# Machine-learning estimates (not calculations)

With ML-DD-RSH-CAM, we obtain for Sb at the Al position in Al₈BiP₇ in F4̄3m (remark: further charges may be stable) a (1+/0) charge transition level above the VBM of 1.2 eV.
Calculations on a native Ca interstitial in CaY₂Se₄ in Pnma with ML-HSE (remark: further charges may be stable) yield a (1+/0) charge transition level above the VBM of 2.1 eV.
Calculations on Bi at the N position in orthorhombic MgSnN₂ with ML-HSE (remark: further charges may be stable) yield a (1+/0) charge transition level above the VBM of 1.4 eV.
Calculations on S at the Cl position in Rb₂PtCl₆ in Fm3̄m with ML-HSE (remark: further charges may be stable) yield a (1+/0) charge transition level above the VBM of 0.9 eV.
Calculations on Mg at the Hg position in HgCd₂SeTe₂ in Cmc2₁ with ML-r2SCAN+rVV10 with HSE06 band edges (remark: further charges may be stable) yield a (1+/0) charge transition level above the VBM of 0.0 eV.
Calculations on Ge on Ga's site in Sc3Al3Ga2GeTe10 in I-42d with ML-HSE (remark: further charges may be stable) yield a (1+/0) charge transition level above the VBM of 0.7 eV.
Calculations on interstitial Cd in Cd2ZnS3 in Imm2 with ML-HSE (remark: further charges may be stable) yield a (1+/0) charge transition level above the VBM of 2.2 eV.
With ML-HSE, we obtain for Ge on Cu's site in Cu2ZnGeSe4 in I-42m (remark: further charges may be stable) a (1+/0) charge transition level above the VBM of 0.8 eV.
With ML-HSE, we obtain for S at the As position in AgAs₂ in P2₁/c (remark: further charges may be stable) a (1+/0) charge transition level above the VBM of 0.5 eV.
Calculations on a N vacancy defect in FeGa₃N₄ in Cm with ML-HSE (remark: further charges may be stable) yield a (1+/0) charge transition level above the VBM of 2.3 eV.
With ML-HSE, we obtain for a Se antisite on the Ba site in ordered BaTe₀.₇₅Se₀.₂₅ in Pmmm (remark: further charges may be stable) a (1+/0) charge transition level above the VBM of 0.4 eV.
With ML-HSE, we obtain for a native Al interstitial in LaAlN₂ in Pmc2₁ (remark: further charges may be stable) a (1+/0) charge transition level above the VBM of 2.3 eV.